Surrogate-model predictions

crystal & symmetry & system & functional & remark & result \\
\hline
monoclinic HfO2 & P21/c & one Cr atom in an interstitial position with the Co_i defect as its nearest neighbour & ML-predicted HSE06 & - & binding energy for all-neutral constituents 0.54 eV \\
bixbyite Sc2O3 & - & potassium interstitial next to interstitial manganese & ML-predicted HSE06 & shallow levels aren't counted & ε(+3/+2) above the valence band maximum 2.51 eV \\
α-Al2O3 & - & In in place of one Al atom next to interstitial F & ML-estimated HSE06 & - & binding energy (positive if they attract) (Fermi level at mid-gap) 0.35 eV \\
monoclinic ZrO2 & - & Ga_Zr-Se_O pair & surrogate HSE06 & shallow levels aren't counted & +5/+3 level below the conduction band minimum 4.63 eV \\
3C-SiC & - & Bi substituting for C paired with the Cr_i defect at nearest-neighbour distance & ML-HSE06 & - & binding energy (positive if they attract) (Fermi level at mid-gap) -0.13 eV \\
tetragonal SrTiO3 & - & W on Ti's site next to Zr on Ti's site & surrogate HSE06 & shallow levels aren't counted & ε(+2/+1) referenced to the valence band edge 2.98 eV \\
C & Fd-3m & N-on-C substitution paired with an interstitial Cu atom at nearest-neighbour distance & surrogate HSE06 & - & complex binding energy with E_F at the valence band's top -1.05 eV \\
β-Ga2O3 & - & nearest-neighbor pair of interstitial Fe and Fe substituting for Ga & surrogate HSE06 & - & binding energy (positive if they attract) (between neutral defects) 0.82 eV \\
bulk hexagonal BN & - & Y on the B sublattice immediately neighbouring the S-on-N substitution & ML-estimated HSE06 & - & E_B (neutral) 1.57 eV \\
silicon & - & Al on Si's site next to Pd on Si's site & estimated HSE06 & - & binding energy at E_F = mid-gap 0.7 eV \\
Hf0.5Zr0.5O2 in hafnia's polar orthorhombic form, with Hf and Zr in alternate (001) planes & - & W-on-Hf substitution adjacent to a single S atom replacing O & ML-estimated HSE06 & - & charge-conserving binding energy for S_O(0) + W_Hf(-1) → S_O–W_Hf(-1) 0.81 eV \\
β-Si3N4 & - & vacant N site adjacent to Mn occupying one Si site & ML-estimated HSE06 & - & complex binding energy for total charge +1 1.72 eV \\
ZnO & - & Fe_Zn with a neighbouring V_Zn [-1], wurtzite & surrogate r2SCAN & - & migration barrier 1.12 eV \\
quartz-type GeO2 & - & substitutional Be on the Ge site immediately neighbouring Cl substituting for O & ML-predicted HSE06 & shallow levels aren't counted & +1/0 thermodynamic level (from VBM) 1.66 eV \\
wurtzite GaN & P63mc & nearest-neighbour pair of the N_i defect and one F atom in an interstitial position & estimated HSE06 & shallow levels aren't counted & transition level above valence band (-1/-2) 3.03 eV \\